compound	space group	case	method	defect formation energy [eV]
BaMg2Si	P4/nmm	neutral Ba vacancy, Ba-rich	ML-r2SCAN meta-GGA	2.2